ML estimates (not simulated directly):

crystal, space group, functional, reflectance (633 nm) [%]
NiCuSi₂, P3̄m1, ML-r2SCAN meta-GGA, 57.7
Rh₄NiCu₃, P4/mmm, ML-r2SCAN meta-GGA, 72.8
Ca₃Au₂Cu₉, Immm, ML-r2SCAN meta-GGA, 66.4
CrPd3In2Se6, P-3m1, ML-r2SCAN meta-GGA, 45.1
Y₂Fe₆BC, Fm3̄m, ML-r2SCAN meta-GGA, 50.0
Pd₃WMo, C2/m, ML-r2SCAN meta-GGA, 62.9
Hf₈MgSc₉Ru₁₈, P3̄m1, ML-r2SCAN meta-GGA, 44.8
Sr₂MnPt, Amm2, ML-r2SCAN meta-GGA, 48.1
Ti₄Ta₃Zn, Pmmm, ML-r2SCAN meta-GGA, 56.5
Mg₃Nb₄AgAu₈, P2₁/c, ML-r2SCAN meta-GGA, 59.4
Sr₄YGa₅, P4/mmm, ML-r2SCAN meta-GGA, 62.6
Hf₄YSn₃, P4/mmm, ML-r2SCAN meta-GGA, 49.3